Machine-learning estimates, not calculations

formula & theory & work per unit area to separate the interface into two free surfaces [J/m^2] \\
\hline
monoclinic NbTe2(20-1) covered by hexagonal Ti5Si3(10-10) & ML-r2SCAN+rVV10 & 2.09 \\